| Formula | Symmetry | System | Functional | Remark | Result |
|---|---|---|---|---|---|
| monoclinic Os2NBr8 | C2/m, monoclinic | (100) surface plane | ML-r²SCAN | - | work function Φ 6.03 eV |
| orthorhombic Ba2Ni2Si | Immm, orthorhombic | - | ML-PBEsol | - | intrinsic resistivity at 300 K 60 uOhm cm |
| AgZn on AlN(000-1) | - | - | ML-r2SCAN with HSE06 band edges | this method failed a lab check | n-type SBH 3.55 eV |
| amorphous Ge40Sb11Te49 | - | - | ML-r2SCAN+rVV10 | a learned potential made the glass | E-modulus 28.1 GPa |
| hexagonal W2AgGa3 | P6_3/mmc, hexagonal | (11-20) surface plane | ML-r²SCAN | - | work function Φ 4.49 eV |
| CaSnN2 | R-3m | Al on Sn's site | an ML model of the study of a defect (r2SCAN+rVV10, against HSE06's band edges, with one trapped carrier's self-interaction removed) | further charges may be stable | ΔEf of the defect at midgap under optimal growth conditions for its formation 1.42 eV |
| hexagonal Zr6CoAl2 | P-62m, hexagonal | - | ML-r²SCAN | without LO-TO splitting | highest optical phonon frequency at Γ 269 cm-1 |
| orthorhombic Cs3AuPb2La2 | Pmmn, orthorhombic | (100) surface plane | ML-r2SCAN+rVV10 | - | surface energy γ 0.30 J/m^2 |